| formula | symmetry | system | functional | remark | result |
|---|---|---|---|---|---|
| Cs2K4Ba2O5 | C2/m | - | ML-HSE06 hybrid DFT | - | estimated electronic band gap 2.4 eV |
| WC on Si(001), with segregated Ba | - | - | ML-r2SCAN meta-GGA | - | specific interface energy γi 2.2 J m-2 |
| CsGaH4 | F-43m | (100) surface | ML-r2SCAN meta-GGA | - | valence band maximum below the vacuum level 6.3 eV |
| Co2Si(101) on a BAs(111)B substrate | - | - | ML-r2SCAN+rVV10 with HSE06 band edges | this method failed a lab check | n-SBH 1.4 eV |
| Tl2RuO5 | P21/c, #14 | - | ML-r2SCAN meta-GGA | - | CBM effective mass 4 m0 |
| bismuth oxytelluride | I4/mmm, #139 | tellurium vacancy defect | ML-HSE06 hybrid DFT | further charges may be stable | transition level ε(1+/0) measured from the VBM 0.3 eV |
| Ba3Ga4Al4 | Immm, #71 | - | ML-r2SCAN meta-GGA | - | elastic shear modulus 33 GPa |
| LaPt2GaAl | P4/nmm, #129 | - | ML-r2SCAN meta-GGA | - | compression modulus 125 GPa |
| ordered Sc3Al2In0.5Ga0.5Ge2P | Amm2, #38 | - | ML-r2SCAN meta-GGA | - | electrical resistivity at 300 K 36 micro-ohm cm |
| a-S43Ge35As22 | - | - | an ML model of a learned potential | - | density 3.6 g/cm^3 |
| a-Si0.51Lu0.33La0.11Mg0.05O0.94N0.53 | - | - | ML-r2SCAN meta-GGA | a learned potential made the glass | per-atom formation energy -2.4 eV atom⁻¹ |
| FrV(PO4)2 | P-3 | - | ML-r2SCAN+U | - | CBM effective mass 2.7 m0 |